We used a machine-learned model to estimate what the named method would give for every value below; these are not calculations or measurements. Some random noise has been added.

For Pt(001) on Li-ended LiAlO2(101) (γ-LiAlO2 structure) with 2.4e14 atoms/cm² of N where the two meet (remark: this method failed a lab check: a work of adhesion's change between two substrates), the work of separation (relaxed, with the impurity staying on whichever surface gives the lower energy) at the ML-estimated r2SCAN+rVV10 level of theory is 1.0 J/m².
For reference, the ML-estimated r2SCAN+rVV10 work of adhesion (energy per area to part the interface into relaxed surfaces, leaving the impurity where the energy is lower) for the Au(001)/rock salt-type TiN(001) stack with 11.2 atoms/nm² of C between the layers (remark: this method has passed no lab check, and failed one on pairs that react) is 0.3 J/m2.
We report the ML-estimated HSE06 association energy (energy released on pairing, with all species neutral) for a defect pair in wurtzite BeO with the Si-on-O substitution next to Y occupying one Be site as 4.4 eV.
With the ML-estimated HSE06 functional, the stepwise interstitial binding energy for Ag at an interstitial site added to a cluster of one Ga substituted next to a vacancy in Ge (remark: all defects neutral) works out to 3.37 eV.
The ML-estimated HSE06 neutral-interstitial binding energy for the vacancy-centred In2V cluster in Ge (Fd-3m) after capturing B at an interstitial site is 4.0 eV.
Result for an interstitial Ni atom at the interface that SiGe(001) forms with amorphous Dy2O3 (remark: an idealized interface; a learned potential made the glass), ML-estimated r2SCAN level, solute segregation energy (energy with the dopant at its preferred interface site less that with it in the semiconductor): -0.1 eV.
Modelling an extra Ta atom between lattice sites attached to a vacancy whose nearest neighbours include one Be in Ge (Fd-3m) with ML-estimated HSE06, one finds that the neutral-interstitial binding energy is 3.41 eV.
The short answer is that the ML-estimated r2SCAN work of separation after relaxation for Cr(110) in contact with antifluorite-type Na2O(111) across an interface containing 2.9 atoms/nm² of Cl (remark: not checked against measurements) is 0.2 J/m2.
As for substitutional Te at the plane of contact between Li and Si(001) (remark: an idealized interface), the best-site segregation energy with ML-estimated r2SCAN comes out at -4.4 eV.
In the case of M′-fergusonite-type YTaO4(010) coated with Ir(111), with 11.2 B atoms per square nanometre at the boundary (remark: not checked against measurements), the work of separation after relaxation from ML-estimated r2SCAN is 1.4 J/m².
Our ML-estimated HSE06 estimate of the neutral-pair binding energy for the C_Si substitutional defect and Br on the Si sublattice side by side in SiGe is 0.92 eV.
If you need the total binding energy for the CTeV cluster in Ge (Fd-3m) (remark: all defects neutral), ML-estimated HSE06 gives 2.4 eV.
The ML-estimated r2SCAN segregation energy (minimum dopant energy over interface sites minus its energy within the semiconductor) for one vanadium atom in an interstitial position sitting between the CoSi2 film and the Si(111) surface (remark: an idealized interface) is -2.5 eV.
